{"formula": "SrMn3S4", "sg": "C2/c", "case": "S vacancy (V_S), in the growth that favours it most", "xc": "ML-r2SCAN with HSE06 band edges", "remark": "further charges may be stable", "defect formation enthalpy with the Fermi energy at midgap [eV]": 2.0}
{"formula": "Ba4HfAs4", "sg": "P-43n", "case": "Sr atom occupying a Ba lattice site (Sr_Ba), in the growth that favours it most", "xc": "ML-r2SCAN+rVV10 with HSE06 band edges", "remark": "further charges may be stable", "defect formation enthalpy with the Fermi energy at midgap [eV]": 0.1}
{"formula": "TeSe2", "sg": "R-3m", "case": "F atom occupying a Te lattice site (F_Te), in the growth that favours it most", "xc": "ML-r2SCAN+rVV10 with HSE06 band edges", "remark": "further charges may be stable", "defect formation enthalpy with the Fermi energy at midgap [eV]": 0.7}
{"formula": "CdInPSe", "sg": "R3m", "case": "Fe atom occupying a Cd lattice site (Fe_Cd)", "xc": "an ML model of the study of a defect (r2SCAN+rVV10, against HSE06's band edges, with one trapped carrier's self-interaction removed)", "remark": "further charges may be stable", "ΔHf of the defect at EF = E_VBM + Eg/2 in its most favorable growth limit [eV]": 0.8}
{"formula": "BaY2Si2O7F2", "sg": "P-1", "case": "Cl atom occupying an O lattice site (Cl_O), in the growth that favours it most", "xc": "ML-r2SCAN with HSE06 band edges", "remark": "further charges may be stable", "defect formation enthalpy with the Fermi energy at midgap [eV]": 1.8}
{"formula": "AlGe2Se", "sg": "R-3m", "case": "interstitial Se (Se_i), in the growth that favours it most", "xc": "ML-r2SCAN+rVV10 with HSE06 band edges", "remark": "further charges may be stable", "defect formation enthalpy with the Fermi energy at midgap [eV]": 2.1}
{"formula": "BaGeSi3O9", "sg": "P-6c2", "case": "N atom occupying an O lattice site (N_O), in the growth that favours it most", "xc": "ML-r2SCAN with HSE06 band edges", "remark": "further charges may be stable", "defect formation enthalpy with the Fermi energy at midgap [eV]": 2.6}
{"formula": "BaAs2", "sg": "Pc", "case": "O atom occupying an As lattice site (O_As), in the growth that favours it most", "xc": "ML-r2SCAN+rVV10 with HSE06 band edges", "remark": "further charges may be stable", "defect formation enthalpy with the Fermi energy at midgap [eV]": 1.7}